Estimates, from a fitted model

compound | ML-estimated heat conductivity [W/(cm K)]
Na₁.₉Li₀.₁TeO₄ | 0.027
ZnTe2O2F10 | 0.015
ZnSnAs₁.₁P₀.₉ | 0.034
Rb3Bi2I6F3 | 0.0031
Pd3SnAs7 | 0.08
Ca₀.₅Sr₀.₅F₂ | 0.044
KCu₅Te₃ | 0.014
CdTlTeO | 0.015
CsAgF2 | 0.0069
InRhO₃ | 0.08
TlAsO₂ | 0.016
BaMg₂Cr₂Sb₄ | 0.016
In₀.₄Mg₁.₆Ge | 0.033
Ca₄TbNd₃O₁₀ | 0.014
Rb3BeF5 | 0.011
MnSiSe₃ | 0.032
CuP₂Eu | 0.065
DyFeSn₂O₇ | 0.040
YTaSb | 0.10
Sb2Te2.74Se0.26 | 0.010
BaIn₄Se₇ | 0.0056
BaPr1.26Sm0.74Se4 | 0.010
Pr(FeY3)4 | 0.011
Cu₃NbP₃.₇₅Se₀.₂₅ | 0.08